Output of a DFT surrogate for possibly hypothetical materials (not simulated directly)

According to an ML model of a dielectric-dependent hybrid with spin–orbit coupling, LaAl0.5In0.5O3/KNbO3 on NaTaO3(001) (remark: this method failed a lab check) has an electron barrier from the first layer into the second of -3.49 eV.
At the ML model of a dielectric-dependent hybrid with spin–orbit coupling level, the β-(AlxIn1−x)2O3 (x = 0.75)/β-AlxIn1−xGaO3 (x = 0.75) heterojunction on a (−201) β-Al1.5Ga0.5O3 substrate (remark: this method failed a lab check) shows an electron barrier from the first layer into the second of -0.42 eV.
According to an ML model of a dielectric-dependent hybrid with spin–orbit coupling, the β-Al0.75In0.5Ga0.75O3/β-(AlxGa1−x)2O3 (x = 0.125) heterojunction on a (−201) β-Al1.25In0.25Ga0.5O3 substrate (remark: this method failed a lab check) has an electron barrier from the first layer into the second of 0.02 eV.
At the ML model of a dielectric-dependent hybrid with spin–orbit coupling level, the KTaxNb1−xO3 (x = 0.25)/Ba0.5Sr0.5Hf0.25Ti0.75O3 heterojunction on a (001) Sr0.5Ca0.5ZrO3 substrate (remark: this method failed a lab check) shows an electron barrier from the first layer into the second of 0.49 eV.
At the ML model of a dielectric-dependent hybrid with spin–orbit coupling level, LaAl0.5Sc0.5O3/SrZr0.5Sn0.5O3 on KTaO3(001) (remark: this method failed a lab check) shows an electron barrier from the first layer into the second of -0.03 eV.
According to an ML model of a dielectric-dependent hybrid with spin–orbit coupling, BaZr0.75Ti0.25O3/La0.5Y0.5ScO3 on BaZr0.75Ti0.25O3(001) (remark: this method failed a lab check) has an electron barrier from the first layer into the second of 1.89 eV.
According to an ML model of a dielectric-dependent hybrid with spin–orbit coupling, the Sr0.5Pb0.5Zr0.75Ti0.25O3/BaSnxGe1−xO3 (x = 0.5) heterojunction on a (001) KNbO3 substrate (remark: this method failed a lab check) has an electron barrier from the first layer into the second of -2.61 eV.
According to an ML model of a dielectric-dependent hybrid with spin–orbit coupling, the BaSnO3/LaxY1−xScO3 (x = 0.5) heterojunction on a (001) SrTiO3 substrate (remark: this method failed a lab check) has an electron barrier from the first layer into the second of 3.35 eV.
At the ML model of a dielectric-dependent hybrid with spin–orbit coupling level, the PbZrxSn1−xO3 (x = 0.5)/NaTaO3 heterojunction on a (001) NaSbO3 substrate (remark: this method failed a lab check) shows an electron barrier from the first layer into the second of 0.23 eV.
According to an ML model of a dielectric-dependent hybrid with spin–orbit coupling, the NaSbO3/SrxPb1−xTiO3 (x = 0.5) heterojunction on a (001) SrZrO3 substrate (remark: this method failed a lab check) has an electron barrier from the first layer into the second of 1.39 eV.
According to an ML model of a dielectric-dependent hybrid with spin–orbit coupling, the BaSnO3/La0.5Y0.5Al0.75Lu0.25O3 heterojunction on a (001) SrTiO3 substrate (remark: this method failed a lab check) has an electron barrier from the first layer into the second of 3.86 eV.
According to an ML model of a dielectric-dependent hybrid with spin–orbit coupling, the β-Al1.25In0.5Ga0.25O3/β-(AlxGa1−x)2O3 (x = 0.625) heterojunction on a (010) β-Al2O3 substrate (remark: this method failed a lab check) has an electron barrier from the first layer into the second of 1.11 eV.
According to an ML model of a dielectric-dependent hybrid with spin–orbit coupling, CaZrO3/LaSc0.75In0.25O3 on PbSnO3(001) (remark: this method failed a lab check) has an electron barrier from the first layer into the second of 0.79 eV.
At the ML model of a dielectric-dependent hybrid with spin–orbit coupling level, CaZr0.5Sn0.5O3/Ba0.5Ca0.5Zr0.25Hf0.75O3 on BaSn0.5Ti0.5O3(001) (remark: this method failed a lab check) shows an electron barrier from the first layer into the second of -0.54 eV.
At the ML model of a dielectric-dependent hybrid with spin–orbit coupling level, the CaGeO3/SrTixGe1−xO3 (x = 0.75) heterojunction on a (001) SrTiO3 substrate (remark: this method failed a lab check) shows an electron barrier from the first layer into the second of 0.21 eV.
At the ML model of a dielectric-dependent hybrid with spin–orbit coupling level, PbTiO3/BiSc0.25In0.75O3 on BiSc0.25In0.75O3(001) (remark: this method failed a lab check) shows an electron barrier from the first layer into the second of 0.96 eV.
At the ML model of a dielectric-dependent hybrid with spin–orbit coupling level, the β-AlInxGa1−xO3 (x = 0.5)/β-AlInxGa1−xO3 (x = 0.25) heterojunction on a (010) β-Al0.75Ga1.25O3 substrate (remark: this method failed a lab check) shows an electron barrier from the first layer into the second of 0.67 eV.
At the ML model of a dielectric-dependent hybrid with spin–orbit coupling level, the SrZrxGe1−xO3 (x = 0.75)/Ba0.5Sr0.5Zr0.5Ge0.5O3 heterojunction on a (001) NdScO3 substrate (remark: this method failed a lab check) shows an electron barrier from the first layer into the second of 0.32 eV.
According to an ML model of a dielectric-dependent hybrid with spin–orbit coupling, the β-Al0.25In0.5Ga1.25O3/β-(InxGa1−x)2O3 (x = 0.125) heterojunction on a (010) β-Al1.5In0.25Ga0.25O3 substrate (remark: this method failed a lab check) has an electron barrier from the first layer into the second of 0.09 eV.
At the ML model of a dielectric-dependent hybrid with spin–orbit coupling level, PbZr0.75Sn0.25O3/Ba0.5Sr0.5HfO3 on Sr0.5Pb0.5TiO3(001) (remark: this method failed a lab check) shows an electron barrier from the first layer into the second of 1.69 eV.
At the ML model of a dielectric-dependent hybrid with spin–orbit coupling level, the PbSnxTi1−xO3 (x = 0.5)/SrSnxTi1−xO3 (x = 0.75) heterojunction on a (001) BaTiO3 substrate (remark: this method failed a lab check) shows an electron barrier from the first layer into the second of 0.85 eV.
At the ML model of a dielectric-dependent hybrid with spin–orbit coupling level, the β-AlInxGa1−xO3 (x = 0.25)/β-(AlxIn1−x)2O3 (x = 0.75) heterojunction on a (010) β-Al0.75In0.5Ga0.75O3 substrate (remark: this method failed a lab check) shows an electron barrier from the first layer into the second of 0.22 eV.
At the ML model of a dielectric-dependent hybrid with spin–orbit coupling level, YGaO3/NaSbO3 on Na0.5Ag0.5SbO3(001) (remark: this method failed a lab check) shows an electron barrier from the first layer into the second of -3.20 eV.
At the ML model of a dielectric-dependent hybrid with spin–orbit coupling level, the PbZrxTi1−xO3 (x = 0.5)/SrHfxGe1−xO3 (x = 0.25) heterojunction on a (001) SrTiO3 substrate (remark: this method failed a lab check) shows an electron barrier from the first layer into the second of 0.42 eV.